Machine-learning estimates, not calculations

Q: What does ML-estimated r²SCAN+rVV10 give for the TiAl₃ (001) [I4/mmm]/LaPb₃ (100) [Pm-3m] interface?
A: The W_sep is 1.94 J m-2.

Task: estimate the ML-estimated r²SCAN+rVV10 result for the Ti₂N (111) [P4₂/mnm]/HfTe₂ (0001) [P-3m1] interface.
Answer: W_sep 1.51 J m-2